Properties predicted by machine learning for materials that may not exist (not calculations):

ML-r²SCAN predicts that amorphous silicon yttrium tantalum oxynitride (Si<sub>0.41</sub>Y<sub>0.3</sub>Ta<sub>0.29</sub>O<sub>1.214</sub>N<sub>0.52</sub>) (remark: a learned potential made the glass) has an energy of formation of -2.57 eV atom⁻¹.
ML-r2SCAN+D3 predicts that amorphous Te<sub>0.72</sub>Sb<sub>0.28</sub> (remark: a learned potential made the glass) has an energy of formation of 0.02 eV atom⁻¹.
ML-r²SCAN predicts that amorphous La<sub>0.63</sub>Si<sub>0.32</sub>Ti<sub>0.05</sub>O<sub>x</sub> (remark: a learned potential made the glass) has an energy of formation of -3.47 eV atom⁻¹.
ML-r2SCAN+D3 predicts that amorphous Sb24Si6Se64S6 (remark: a learned potential made the glass) has an energy of formation of -0.16 eV atom⁻¹.
ML-r²SCAN predicts that amorphous tellurium aluminum oxynitride (Te<sub>0.81</sub>Al<sub>0.19</sub>O<sub>1.117</sub>N<sub>0.526</sub>) (remark: a learned potential made the glass) has an energy of formation of -1.30 eV atom⁻¹.
ML-r²SCAN predicts that amorphous Sb64Al36 oxynitride with 14% N (remark: a learned potential made the glass) has an energy of formation of -1.95 eV atom⁻¹.
ML-r2SCAN+D3 predicts that amorphous S<sub>0.52</sub>As<sub>0.29</sub>Si<sub>0.19</sub> (remark: a learned potential made the glass) has an energy of formation of -0.34 eV atom⁻¹.
ML-r²SCAN predicts that amorphous silicon aluminum scandium tantalum oxynitride (Si<sub>0.47</sub>Al<sub>0.29</sub>Sc<sub>0.21</sub>Ta<sub>0.03</sub>O<sub>1.611</sub>N<sub>0.103</sub>) (remark: a learned potential made the glass) has an energy of formation of -2.99 eV atom⁻¹.
ML-r2SCAN+D3 gives amorphous Si19Sb7Se74 (remark: a learned potential made the glass) an energy of formation of -0.24 eV atom⁻¹.
ML-r²SCAN predicts that amorphous Si<sub>0.89</sub>Sr<sub>0.11</sub>O<sub>x</sub> (remark: a learned potential made the glass) has an energy of formation of -2.96 eV atom⁻¹.
ML-r2SCAN+D3 gives amorphous As28Ga18Si6Te48 (remark: a learned potential made the glass) an energy of formation of -0.06 eV atom⁻¹.
ML-r2SCAN+D3 predicts that amorphous Ga<sub>0.3</sub>Te<sub>0.3</sub>Ge<sub>0.28</sub>Si<sub>0.12</sub> (remark: a learned potential made the glass) has an energy of formation of -0.12 eV atom⁻¹.
ML-r²SCAN predicts that amorphous As65La35 oxynitride with 17% N (remark: a learned potential made the glass) has an energy of formation of -2.26 eV atom⁻¹.
ML-r²SCAN predicts that amorphous Sb73Mg20Al7 oxide (remark: a learned potential made the glass) has an energy of formation of -2.09 eV atom⁻¹.
ML-r2SCAN+D3 gives amorphous S<sub>0.41</sub>Te<sub>0.27</sub>Ge<sub>0.21</sub>Sb<sub>0.11</sub> (remark: a learned potential made the glass) an energy of formation of -0.14 eV atom⁻¹.
ML-r²SCAN gives amorphous La<sub>0.68</sub>Al<sub>0.25</sub>Si<sub>0.07</sub>O<sub>x</sub> (remark: a learned potential made the glass) an energy of formation of -3.45 eV atom⁻¹.
ML-r2SCAN+D3 gives amorphous Se<sub>0.39</sub>Te<sub>0.35</sub>As<sub>0.19</sub>Y<sub>0.07</sub> (remark: a learned potential made the glass) an energy of formation of -0.10 eV atom⁻¹.
ML-r²SCAN predicts that amorphous Y<sub>0.59</sub>Al<sub>0.25</sub>Si<sub>0.12</sub>Ti<sub>0.04</sub>O<sub>x</sub> (remark: a learned potential made the glass) has an energy of formation of -3.47 eV atom⁻¹.
ML-r2SCAN+D3 predicts that amorphous Se<sub>0.74</sub>Te<sub>0.14</sub>Sb<sub>0.06</sub>Ga<sub>0.06</sub> (remark: a learned potential made the glass) has an energy of formation of -0.03 eV atom⁻¹.
ML-r2SCAN+D3 gives amorphous As<sub>0.37</sub>Se<sub>0.29</sub>Te<sub>0.27</sub>Ga<sub>0.07</sub> (remark: a learned potential made the glass) an energy of formation of -0.04 eV atom⁻¹.
ML-r2SCAN+D3 predicts that amorphous Se<sub>0.59</sub>Sb<sub>0.19</sub>Ge<sub>0.13</sub>Ga<sub>0.09</sub> (remark: a learned potential made the glass) has an energy of formation of -0.27 eV atom⁻¹.
ML-r²SCAN predicts that amorphous Al59Mg19La16Si6 oxide (remark: a learned potential made the glass) has an energy of formation of -3.19 eV atom⁻¹.
ML-r2SCAN+D3 predicts that amorphous Te<sub>0.61</sub>As<sub>0.3</sub>Se<sub>0.09</sub> (remark: a learned potential made the glass) has an energy of formation of 0.11 eV atom⁻¹.
ML-r²SCAN predicts that amorphous Si53Sc24Ti23 oxide (remark: a learned potential made the glass) has an energy of formation of -3.10 eV atom⁻¹.